These calculated values have been blurred a little, so none is exact.

With the approximate HSE functional, the binding energy (positive if they attract) (Fermi level at mid-gap) for carbon-site fluorine complexed with an oxygen interstitial in 4H-carborundum works out to 4.93 eV.
Approximate r²SCAN+rVV10 with HSE06 band edges | cubic AlP (110) grown on spinel MgSc2S4 (110) | valence offset (film less substrate) | about 1.6 eV
Note on the InAlP (In content 37.5%)–GaAs heterointerface on GaAs(110): hole barrier from the first layer into the second with approximate HSE06 + SOC is about -0.69 eV.
The value we adopt for the approximate HSE metastable transition level below conduction band (-3/-4) of yttrium-site silicon complexed with an yttrium vacancy in cubic yttrium sesquioxide (Ia-3) (remark: the host may rearrange around Si_Y–v_Y(-4); Si_Y–v_Y(-4) may not be converged) is 0.2 eV.
Density functional theory with approximate HSE puts the metastable transition level below conduction band (0/-1) for oxygen-site nitrogen complexed with an aluminum vacancy in rhombohedral lanthanum aluminium oxide (R-3c) at 3.42 eV.
In the approximate HSE06 + SOC description of the AlGaP (Al content 81.25%)–GaAsP (P content 62.5%) heterointerface on GaP(001), the hole barrier from the first layer into the second is -1.05 eV.
Modelling cubic LiBr (100) grown on monoclinic Ta2O5 (110) with approximate r²SCAN+rVV10 with HSE06 band edges, one finds that the valence offset (film less substrate) is 0.5 eV.
For Al on Ti's site next to Ga on Ti's site in rutile TiO2 (P42/mnm) (remark: sensitive to the host's soft mode), the approximate HSE metastable transition level above valence band (0/-1) is 1.0 eV.
Our approximate r²SCAN (Ansatz, on a learned potential's structure, mesh ang: 32) estimate of the segregation energy per defect for Cu Σ11(113) with O_i at GB site 1 is -0.71 eV.
The value we adopt for the approximate HSE segregation energy (from the interior of AlN) of P incorporated on the N sublattice at the AlN-on-GaN(0001) interface (areal density 2.85 × 10¹⁴ cm⁻²) is about -1.42 eV.
For the migration barrier (in all three dimensions) for diffusion of the Cl_Te-V_Te complex in zinc telluride (F-43m, zinc-blende, charge state +3) (remark: The guest and the vacancy have formal charges of one sign, so they may repel, and be kept together only by the definition; The lowest form's or the saddle's largest moves, in the smaller cell and then in HSE06, add up to over 0.8 Å, so HSE06's value is less sure), the approximate r²SCAN value is about 1.78 eV.
